These calculated values have been blurred a little, so none is exact.

When vacancy-mediated vanadium diffusion on the W sublattice in bcc tungsten (Im$\bar{3}$m) is treated with approximate DFT (r2SCAN), the vacancy formation energy is 3.55 eV.
We report the approximate r2SCAN+rVV10 work of separation for monoclinic La$_2$SiO$_5$ (010) grown on trigonal Li$_2$ZrF$_6$ (10$\bar{1}$1) as 0.90 J/m².
Using approximate PBE0, we find that the binding energy (positive if they attract) (F_O(+1) + H_i(+1) → F_O–H_i(+2)) for the complex formed by F on the O site and a H interstitial defect in hafnium silicate (I4$_1$/amd) is -0.16 eV.
Result for diffusion of the Re$_{Ta}$-Vac$_{Ta}$ complex in bcc tantalum (Im$\bar{3}$m), approximate DFT (r2SCAN) level, top of the highest hop in which the guest moves: about 2.2 eV.
For reference, the approximate DFT (r2SCAN) unrelaxed work of separation for largely disordered Ca deposited on ZrO$_2$, with 2 interfacial O atoms per nm² (remark: a learned potential made the glass) is 4.7 J/m².
Note that the approximate hybrid DFT (HSE06) binding energy (positive if they attract) (between neutral defects) for the complex formed by a Si vacancy defect and a Li interstitial defect in low quartz (silica) (remark: the host may rearrange around v_Si–Li_i(0)) is about 5.5 eV.
For substitutional As on Ge or Si sites at the Si$_{0.75}$Ge$_{0.25}$/Si(001) interface (1.69×10¹⁴ cm⁻²) (remark: the alloy is an ordered stand-in), we find the approximate DFT (r2SCAN) energy relative to the main interface site (in place of Si, in the interior of Si0.75Ge0.25) to be about 0.08 eV.
In the case of Ge diffusing interstitially in bixbyite indium oxide (Ia$\bar{3}$, q = +4) (remark: r2SCAN's barrier changed by -0.67 eV from the smaller supercell to the larger, so it may not be converged in the cell's size), the migration barrier (in all three dimensions) from approximate DFT (r2SCAN) is 1.19 eV.
This section concerns Mo0.25W0.75S2 on In2Se3-oct, whose electron barrier from the lower sheet into the upper in approximate r2SCAN+rVV10 with HSE06 band edges is 1.27 eV.
